compound & theory & remark & conduction offset (film less substrate) [eV] \\
\hline
cubic SiGe (110) with a tetragonal ZnGa$_{2}$Te$_{4}$ (100) overlayer & ML-r²SCAN+rVV10 with HSE06 band edges & - & 0.18 \\
trigonal SrMg$_{2}$As$_{2}$ (10$\bar{1}$1) with a trigonal BaSb$_{2}$O$_{6}$ (11$\bar{2}$0) overlayer & ML-r²SCAN+rVV10 with HSE06 band edges & - & -0.57 \\
R-3m GeSb2Te4(0001) on P63mc ZnO(11-20) & ML-r²SCAN+rVV10 with HSE06 band edges & - & -0.67 \\
monoclinic LiTa$_{3}$O$_{8}$ (110) with an orthorhombic SiB$_{3}$ (010) overlayer & ML-r²SCAN+rVV10 with HSE06 band edges & - & 0.35 \\
rhombohedral RbSmSe$_{2}$ (10$\bar{1}$4) with a TiO$_{2}$ (100) (P4$_{2}$/mnm) overlayer & ML-r²SCAN+rVV10 with HSE06 band edges & 4f levels left out & -1.55 \\
cubic PbTe (110) with an orthorhombic BeAl$_{2}$O$_{4}$ (101) overlayer, coincidence cell 2 & ML-r²SCAN+rVV10 with HSE06 band edges & - & 4.62 \\
Pnma BaCO3(100) on I41/amd ZrSiO4(100) & ML-r²SCAN+rVV10 with HSE06 band edges & - & 0.48 \\
Pnma YAlO3(100) on R-3 Ba2BiSbO6(10-14) & ML-r²SCAN+rVV10 with HSE06 band edges & - & 2.87 \\
orthorhombic PbBr$_{2}$ (001) with an orthorhombic LaAsTe (101) overlayer & ML-r²SCAN+rVV10 with HSE06 band edges & - & -0.48 \\
P-4m2 AlInAs2(001) [zincblende (100)] on P63/mmc BN(0001) & ML-r²SCAN+rVV10 with HSE06 band edges & - & -1.79 \\
Pm-3m RbMnF3(110) on Fm-3m PbS(110) & ML-r²SCAN+rVV10 with HSE06 band edges & - & 2.89 \\
monoclinic Te$_{2}$O$_{5}$ (001) with an orthorhombic GdAlO$_{3}$ (001) overlayer & ML-r²SCAN+rVV10 with HSE06 band edges & 4f levels left out & 3.76 \\
tetragonal AgAlTe$_{2}$ (110) with an orthorhombic FeP$_{2}$ (001) overlayer & ML-r²SCAN+rVV10 with HSE06 band edges & - & -0.38 \\
cubic BaTe (100) with a SiO$_{2}$ (100) (P4$_{1}$2$_{1}$2) overlayer & ML-r²SCAN+rVV10 with HSE06 band edges & - & 1.97 \\
Pcca BiGaO3(001) on Cmcm TlI(010) & ML-r²SCAN+rVV10 with HSE06 band edges & - & -0.91 \\
monoclinic Mg$_{3}$P$_{2}$O$_{8}$ (011) with a cubic AlP (110) overlayer & ML-r²SCAN+rVV10 with HSE06 band edges & - & -1.91 \\
trigonal GeO$_{2}$ (10$\bar{1}$0) with a cubic RuTe$_{2}$ (100) overlayer & ML-r²SCAN+rVV10 with HSE06 band edges & - & -1.97 \\
I-42m Zr3GeO8(001) on I4/mmm Ba2ZnN2(110) & ML-r²SCAN+rVV10 with HSE06 band edges & - & 1.61 \\
P4/mbm KAlF4(102) on P42/mnm MgF2(101) & ML-r²SCAN+rVV10 with HSE06 band edges & - & -0.10 \\
tetragonal Ba$_{2}$ZnN$_{2}$ (001) with a monoclinic InTaO$_{4}$ (010) overlayer & ML-r²SCAN+rVV10 with HSE06 band edges & - & 0.50 \\
rhombohedral RbLaS2(10-14)/cubic PbS(100) junction, coincidence cell 4 & ML-r²SCAN+rVV10 with HSE06 band edges & - & 1.40 \\
orthorhombic GeAsSe (001) with a rhombohedral NaScO$_{2}$ (10$\bar{1}$4) overlayer & ML-r²SCAN+rVV10 with HSE06 band edges & - & 3.51 \\
cubic ZnAl$_{2}$O$_{4}$ (100) with a monoclinic SrAl$_{4}$O$_{7}$ (001) overlayer, coincidence cell 2 & ML-r²SCAN+rVV10 with HSE06 band edges & - & 0.12 \\
Pna21 ZnSiN2(010) on P63/mmc GaS(0001) & ML-r²SCAN+rVV10 with HSE06 band edges & - & 1.85 \\